Mg (0001) coating on CaWO₄ (001)
functional: ML-r²SCAN+rVV10
remark: this method failed a lab check
contact angle (CA): 95 deg

Sb (0001) coating on B-terminated MoB₂ (0001)
functional: ML-r²SCAN+rVV10
remark: this method failed a lab check
contact angle (CA): 1 deg

AgMg(110) on CdF2(111) (fluorite structure)
functional: ML-r²SCAN+rVV10
remark: this method failed a lab check
contact angle (CA): 82 deg

CoAl(110) on SiO2(0001) (quartz structure)
functional: ML-r²SCAN+rVV10
remark: this method failed a lab check
contact angle (CA): 153 deg

Bi(0001) on Hf-ended SrHfO3(101) (orthorhombic perovskite structure)
functional: ML-r²SCAN+rVV10
remark: this method failed a lab check
contact angle (CA): 62 deg

TiN (001) coating on Ni₂B (112)
functional: ML-r²SCAN+rVV10
remark: this method failed a lab check
contact angle (CA): 64 deg

Cd(0001) on Sr-ended SrHfO3(010) (orthorhombic perovskite structure)
functional: ML-r²SCAN+rVV10
remark: this method failed a lab check
contact angle (CA): 62 deg

Pd (001) coating on LiGaO₂ (100)
functional: ML-r²SCAN+rVV10
remark: this method failed a lab check
contact angle (CA): 97 deg

Sr(111) on WSi2(110) (molybdenum disilicide structure)
functional: ML-r²SCAN+rVV10
remark: this method failed a lab check
contact angle (CA): 0 deg

Ir (001) coating on Al-terminated Ti₂AlN (0001)
functional: ML-r²SCAN+rVV10
remark: this method failed a lab check
contact angle (CA): 51 deg

Cd (0001) coating on NbB (010)
functional: ML-r²SCAN+rVV10
remark: this method failed a lab check
contact angle (CA): 0 deg

Mo (110) coating on zinc blende-type SiC (110)
functional: ML-r²SCAN+rVV10
remark: this method failed a lab check
contact angle (CA): 77 deg

Ba (110) coating on B-terminated TaB₂ (0001)
functional: ML-r²SCAN+rVV10
remark: this method failed a lab check
contact angle (CA): 0 deg

Rh (111) coating on N-terminated MoN (112̄0)
functional: ML-r²SCAN+rVV10
remark: this method failed a lab check
contact angle (CA): 92 deg

Na (110) coating on VN (110)
functional: ML-r²SCAN+rVV10
remark: this method failed a lab check
contact angle (CA): 0 deg

Sn (100) coating on MoSi-terminated Mo₃Si (001)
functional: ML-r²SCAN+rVV10
remark: this method failed a lab check
contact angle (CA): 0 deg

Li(110) on Ti-ended Ti2SC(0001) (211 MAX structure)
functional: ML-r²SCAN+rVV10
remark: this method failed a lab check
contact angle (CA): 0 deg

Bi (0001) coating on polar orthorhombic hafnia-type ZrO₂ (100)
functional: ML-r²SCAN+rVV10
remark: this method failed a lab check
contact angle (CA): 77 deg

Nb (110) coating on bixbyite-type In₂O₃ (110)
functional: ML-r²SCAN+rVV10
remark: this method failed a lab check
contact angle (CA): 77 deg

Rh(111) on Na2O(110) (antifluorite structure)
functional: ML-r²SCAN+rVV10
remark: this method failed a lab check
contact angle (CA): 122 deg

Ru (0001) coating on BeO (101̄0)
functional: ML-r²SCAN+rVV10
remark: this method failed a lab check
contact angle (CA): 136 deg

Pt (111) coating on ZrSi₂ (001)
functional: ML-r²SCAN+rVV10
remark: this method failed a lab check
contact angle (CA): 1 deg

Ru (0001) coating on HfSi₂ (101)
functional: ML-r²SCAN+rVV10
remark: this method failed a lab check
contact angle (CA): 71 deg

TiAl (101) coating on Mo₂C (111)
functional: ML-r²SCAN+rVV10
remark: this method failed a lab check
contact angle (CA): 37 deg

Ag (001) coating on Si₂N₂O (010)
functional: ML-r²SCAN+rVV10
remark: this method failed a lab check
contact angle (CA): 94 deg

Zn (0001) coating on ZrC (110)
functional: ML-r²SCAN+rVV10
remark: this method failed a lab check
contact angle (CA): 0 deg

Pt (001) coating on TiC (001)
functional: ML-r²SCAN+rVV10
remark: this method failed a lab check
contact angle (CA): 63 deg

Pt₃Sn (111) coating on Ta-terminated Ta₂N (101̄1)
functional: ML-r²SCAN+rVV10
remark: this method failed a lab check
contact angle (CA): 1 deg

Ca(111) on CaWO4(112) (scheelite structure)
functional: ML-r²SCAN+rVV10
remark: this method failed a lab check
contact angle (CA): 8 deg

Rh(001) on RuB2(110) (ruthenium diboride structure)
functional: ML-r²SCAN+rVV10
remark: this method failed a lab check
contact angle (CA): 54 deg

Ta (110) coating on layered boron nitride-type BN (0001)
functional: ML-r²SCAN+rVV10
remark: this method failed a lab check
contact angle (CA): 139 deg

In (101) coating on Y₂Si₂O₇ (111)
functional: ML-r²SCAN+rVV10
remark: this method failed a lab check
contact angle (CA): 92 deg